Output of a DFT surrogate for materials that may not exist:

1. triclinic Sr12PdSn5O24(001) surface in No. 2: ML-r²SCAN E_vac − E_VBM 3.99 eV
2. rhombohedral LiLaS2(10-17) surface in No. 166: ML-r²SCAN E_vac − E_VBM 5.27 eV
3. monoclinic NaCrVSe4(10-2) surface in No. 6: ML-r²SCAN E_vac − E_VBM 4.90 eV
4. monoclinic KMg5Cd2InSe8(001) surface in No. 10: ML-r²SCAN E_vac − E_VBM 3.04 eV